Estimated by a model fitted to DFT

Within ML-HSE06, Baᵢ diffusion in β-silicon nitride (P6₃/m) (q = +2) is found to have a migration barrier of 0.21 eV. Within surrogate r2SCAN, Iᵢ diffusion in wurtzite gallium nitride (P6₃mc) (q = -1) is found to have a migration barrier of 1.21 eV. Within ML-predicted r2SCAN, Sc migration by the interstitial mechanism in SiO2 (P3221) (α-quartz, charge +3) is found to have a migration barrier of 0.48 eV. Within ML-estimated r2SCAN, vacancy-mediated Cr diffusion on the Si sublattice in 3C-silicon carbide (F4̄3m) (q = 0) is found to have a migration barrier of 5.46 eV.